Estimated by a model fitted to DFT

* Pd(111) deposited on CaWO4(112): surrogate r2SCAN+rVV10 (remark: this method failed a lab check: a work of adhesion's change between two substrates) interfacial cleavage energy 0.8 J/m²
* cubic LaZn(111) on rhombohedral SmSI(0001): surrogate r2SCAN+rVV10 (remark: this method failed a lab check: work of separation) work of separation (WoS) 0.95 J/m²
* NaCl-type HgPo(110) on orthorhombic Ti6Ge5(010): surrogate r2SCAN+rVV10 work of separation (WoS) 1.94 J/m²
* body-centered cubic Nb(110) on cubic ZrB12(110): surrogate r2SCAN+rVV10 work of separation (WoS) 4.92 J/m²
* tetragonal Cu2HgGeS4(110) on cubic SrN2O6(110): surrogate r2SCAN+rVV10 work of separation (WoS) 0.33 J/m²
* tetragonal Ta5Si3(211) on body-centered cubic Na(110): surrogate r2SCAN+rVV10 work of separation (WoS) 1.34 J/m²
* I4/mmm Gd2BiO2(103) on Pm-3m TmTl(100): surrogate r2SCAN+rVV10 work of separation (WoS) 2.16 J/m²
* tetragonal SnO(001) on rhombohedral RbLuS2(10-11): surrogate r2SCAN+rVV10 work of separation (WoS) 0.2 J/m²